ML estimates for known or invented materials

When Ga2 Pd1 Tb1 in P6₃/mmc is calculated with ML-r²SCAN, the R_min at the reflectivity dip is 41.7 %.
We ran ML-r²SCAN on Pd7SbAs2 in I4/mmm and found that its R_min at the reflectivity dip is 41.5 %.
When Ag4 As1 Bi1 in F4̄3m is calculated with ML-r²SCAN, the R_min at the reflectivity dip is 51.5 %.
When Ag2 Au2 Ca3 Zn4 in P3̄m1 is calculated with ML-r²SCAN, the R_min at the reflectivity dip is 66.7 %.
When Eu2 Fe1 Ga5 Sc4 Si6 in P6̄m2 is calculated with ML-r²SCAN, the R_min at the reflectivity dip is 47.0 %.
We ran ML-r²SCAN on Cu4 Ga3 Sr2 Zn1 in P4̄m2 and found that its R_min at the reflectivity dip is 63.3 %.
When RhPd2AuAl4 in R-3m is calculated with ML-r²SCAN, the R_min at the reflectivity dip is 32.3 %.
When BeNb5C6 in C2/m is calculated with ML-r²SCAN, the R_min at the reflectivity dip is 38.4 %.